Estimated by a model fitted to DFT

ML-estimated r2SCAN+rVV10 predicts that hexagonal Hf(0001) on a C15 HfMo2(110) substrate has a work per unit area to separate the interface into two free surfaces of 4.3 J m-2.
ML-estimated r2SCAN+rVV10 predicts that Fd-3m Fe3O4(100) on Pnnm CaCl2(010) (remark: this method failed a lab check: work of separation) has a work per unit area to separate the interface into two free surfaces of 0.5 J m-2.
ML-estimated r2SCAN+rVV10 predicts that C40 TaGe2(0001) on a cubic PdCu3(111) substrate has a work per unit area to separate the interface into two free surfaces of 3.3 J m-2.
ML-estimated r2SCAN+rVV10 predicts that CsCl-type YbPd(110) on a monoclinic CuAl(001) substrate has a work per unit area to separate the interface into two free surfaces of 2.4 J m-2.
ML-estimated r2SCAN+rVV10 predicts that P6/mmm Li3N(11-20) on Pmn21 Cu2MgSiSe4(010) has a work per unit area to separate the interface into two free surfaces of 1.5 J m-2.
ML-estimated r2SCAN+rVV10 gives CsCl-type NdCd(110) on a cubic Mo3Si(100) substrate a work per unit area to separate the interface into two free surfaces of 2.9 J m-2.
ML-estimated r2SCAN+rVV10 predicts that Pm-3m SmRh(100) on Fm-3m ZrB12(100) has a work per unit area to separate the interface into two free surfaces of 4.3 J m-2.
ML-estimated r2SCAN+rVV10 gives tetragonal FePt(101) on a tetragonal Ta5Ge3(110) substrate a work per unit area to separate the interface into two free surfaces of 4 J m-2.
ML-estimated r2SCAN+rVV10 gives Pm-3m NiAl(110) on Cmcm HfSi2(010) a work per unit area to separate the interface into two free surfaces of 3.3 J m-2.
ML-estimated r2SCAN+rVV10 predicts that hcp Os(0001) on an orthorhombic AlTaO4(010) substrate (remark: this method failed a lab check: work of separation) has a work per unit area to separate the interface into two free surfaces of 1.5 J m-2.
ML-estimated r2SCAN+rVV10 gives R-3c GaF3(01-12) on P42/nmc HfO2(001) a work per unit area to separate the interface into two free surfaces of 2 J m-2.
ML-estimated r2SCAN+rVV10 gives hexagonal Hf(10-10) on a cubic ScPdSb(110) substrate (remark: this method failed a lab check: work of separation) a work per unit area to separate the interface into two free surfaces of 2.6 J m-2.